Machine-learning estimates, not calculations

I4$_1$/amd Sn(100)/I4/mcm Mo$_2$B(211)
functional: ML-r2SCAN+rVV10
work of separation per unit area: 2.6 J/m²

P$\bar{4}$2$_1$c Pd$_4$Se(001)/Pm$\bar{3}$m K$_3$OI(100)
functional: ML-r2SCAN+rVV10
remark: this method failed a lab check: work of separation
work of separation per unit area: 1.8 J/m²

P4/mbm Hf$_3$Si$_2$(110)/Pnma Sr$_3$GeO(100)
functional: ML-r2SCAN+rVV10
remark: this method failed a lab check: work of separation
work of separation per unit area: 1.8 J/m²

Fm-3m Au(110) on P6/mmm YB2(10-11)
functional: ML-r2SCAN+rVV10
work of separation per unit area: 2.8 J/m²